Estimates for ideal, clean interfaces

| compound | functional | interface separation energy [J/m2] |
|---|---|---|
| Ca$_2$SiO$_4$ (010) [Pnma] covered by Nb$_2$O$_5$ (100) [C2/c] | surrogate r2SCAN+rVV10 | 1.58 |